Estimated by a model fitted to DFT

formula	theory	remark	work of separation [J/m²]
trigonal HfS<sub>2</sub> (0001)/tetragonal ZnF<sub>2</sub> (101) interface	ML-predicted r2SCAN+rVV10	-	0.25
cubic ScB<sub>12</sub> (111)/hexagonal Ta<sub>2</sub>GaC (0001) interface	ML-predicted r2SCAN+rVV10	-	7.89
hexagonal InGaO<sub>3</sub> (0001)/cubic CsAu (110) interface	ML-predicted r2SCAN+rVV10	-	0.73
Cmcm VB(001) on P63/mmc Ta2AlC(0001)	ML-predicted r2SCAN+rVV10	-	5.57
orthorhombic PtGe (101)/orthorhombic Cu<sub>3</sub>Sn (021) interface	ML-predicted r2SCAN+rVV10	-	2.22
hexagonal BaAg<sub>5</sub> (10-10)/orthorhombic SiSe<sub>2</sub> (110) interface	ML-predicted r2SCAN+rVV10	this method failed a lab check: work of separation	0.57
orthorhombic IrSi (010)/hexagonal Pd<sub>2</sub>Si (0001) interface	ML-predicted r2SCAN+rVV10	-	3.15
zircon-type YPO<sub>4</sub> (100)–Ni (001) interface	ML-predicted r2SCAN+rVV10	this method failed a lab check: a work of adhesion's change between two substrates	1
trigonal ZrTe<sub>2</sub> (0001)/wurtz-stannite AgCd<sub>2</sub>GaS<sub>4</sub> (100) interface	ML-predicted r2SCAN+rVV10	this method failed a lab check: work of separation	0.25
tetragonal LaOBr (001)/triclinic Nb<sub>2</sub>Se<sub>9</sub> (010) interface	ML-predicted r2SCAN+rVV10	-	0.2
cubic HoTe (100)/hexagonal Ta<sub>2</sub>AlC (0001) interface	ML-predicted r2SCAN+rVV10	-	2.29
cubic BaF<sub>2</sub> (111)/α-SrTa<sub>2</sub>O<sub>6</sub> (100) interface	ML-predicted r2SCAN+rVV10	-	0.74
Pnnm OsP2(010) on P42/mnm SnO2(100)	ML-predicted r2SCAN+rVV10	-	1.67
cubic Ca (100)/tetragonal Bi<sub>2</sub>OS<sub>2</sub> (001) interface	ML-predicted r2SCAN+rVV10	this method failed a lab check: work of separation	3.51
P63/mmc Na3P(10-10) on R-3m Bi2Te2S(0001)	ML-predicted r2SCAN+rVV10	-	0.41
rhombohedral RbDyO<sub>2</sub> (10-14)/orthorhombic RuAs<sub>2</sub> (001) interface	ML-predicted r2SCAN+rVV10	-	0.87
Zr(0001) on TaB(101) (CrB structure)	ML-predicted r2SCAN+rVV10	this method has passed no lab check, and failed one on pairs that react	4.26
P6/mmm HfB2(10-11) on P63/mcm Hf5Si3(10-10)	ML-predicted r2SCAN+rVV10	-	4.26
P-3m1 PtSe2(0001) on P4/mmm MnIr(110)	ML-predicted r2SCAN+rVV10	-	1.82
B2 HoRh (110)/CsCl-type LiTl (111) interface	ML-predicted r2SCAN+rVV10	-	1.78
hexagonal Mg (0001)/rhombohedral PtTe (0001) interface	ML-predicted r2SCAN+rVV10	-	0.9
orthorhombic Y<sub>3</sub>TaO<sub>7</sub> (110)/rhombohedral BaTiF<sub>6</sub> (11-20) interface	ML-predicted r2SCAN+rVV10	-	0.72
WC-type MoP (0001)/cubic MgAl<sub>2</sub>O<sub>4</sub> (110) interface	ML-predicted r2SCAN+rVV10	this method failed a lab check: work of separation	1.72
tetragonal WSi<sub>2</sub> (101)/trigonal CaMg<sub>2</sub>Sb<sub>2</sub> (10-11) interface	ML-predicted r2SCAN+rVV10	this method failed a lab check: work of separation	1.13
cubic VN (100)/orthorhombic AuSn<sub>4</sub> (010) interface	ML-predicted r2SCAN+rVV10	-	0.78
Fm-3m YB12(110) on Pna21 ZnSiN2(010)	ML-predicted r2SCAN+rVV10	this method failed a lab check: work of separation	3.31
cubic Pd<sub>3</sub>Sn (100)/tetragonal FePt (100) interface	ML-predicted r2SCAN+rVV10	-	3.96
hexagonal Mg (10-11)/tetragonal AuI (001) interface	ML-predicted r2SCAN+rVV10	this method failed a lab check: work of separation	0.28
P213 FeSi(110) on Fm-3m BaF2(110)	ML-predicted r2SCAN+rVV10	-	0.67
L12 ThRh<sub>3</sub> (100)/hexagonal KSnAs (10-10) interface	ML-predicted r2SCAN+rVV10	this method failed a lab check: work of separation	2.92
rhombohedral CaGa<sub>2</sub>As<sub>2</sub> (11-20)/cubic AlAs (110) interface	ML-predicted r2SCAN+rVV10	-	0.93
hexagonal Hf (10-11)/hexagonal GaN (0001)B interface	ML-predicted r2SCAN+rVV10	this method failed a lab check: work of separation	4.25